Estimates from a network trained on simulations for real and hypothetical materials (not calculations):

formula, symmetry, system, method, remark, result
NaCdSn2SbAs4, P2221, -, ML-r2SCAN, -, electronic dielectric permittivity ε_el (r2SCAN meta-GGA) 13
La₈As₃PTe₃, #166, -, ML-r2SCAN+rVV10, -, estimated band gap 0.0 eV
Ba2Nb2O7, Cmc21, -, ML-r2SCAN, without LO-TO splitting, highest Γ-point phonon frequency 849 cm⁻¹
C₈H₁₈Cu₂I₂N₂, #14, -, ML-HSE06, -, valence-band hole effective mass 5 m_0
a-Ni₈₄Ti₁₀Zn₆, -, -, ML-r2SCAN, a learned potential made the glass, ΔE_f -0.1 eV atom⁻¹
ZnTiO3, R-3, interstitial Ti, ML-HSE06, further charges may be stable, (+/0) CTL above the VBM 4.1 eV
amorphous SiO2/HfO2 with an oxide layer of 75% Ba and 25% Yb, -, -, ML-r2SCAN, a learned potential made the glass; this method failed a lab check; the HfO2 is largely crystalline, V_th shift -1.16 V
Mg3Co2O7, Cmc21, -, ML-r2SCAN+U and HSE06, -, ε(0) 18